Properties predicted by machine learning for possibly hypothetical materials (not calculations).

monoclinic Gd2PbSe4 [P2/m, monoclinic] | ML-r²SCAN (remark: without LO-TO splitting) | highest Γ-point phonon frequency 184 cm^-1
tetragonal Ba3Cu8SrTe8 [I41/amd, tetragonal] | ML-r²SCAN and HSE06 | ion-clamped dielectric constant 8.6
monoclinic CoMoPt6 [C2/m, monoclinic] | ML-r²SCAN | ħω_p 3.38 eV
MgPt4Cu4 [I4/mmm] | ML-r²SCAN | ħω_p 5.63 eV
tetragonal SnO2(100) covered by orthorhombic GeSe(100) | ML-r²SCAN+rVV10 with HSE06 band edges | valence-band edge of the film above that of the substrate 3.22 eV
amorphous Te40As32Ge20Ga8 | ML-HSE06 (remark: a learned potential made the glass) | estimated band gap excluding tail states 1.42 eV
Fm-3m HfO2(110) on Pa-3 MgTe2(110) | ML-r²SCAN+rVV10 with HSE06 band edges | valence-band edge of the film above that of the substrate -3.10 eV
CeFeSbAsO8 [P6222], at 300 K | ML-r²SCAN+U | monoisotopic lattice thermal conductivity 7.7 W/m-K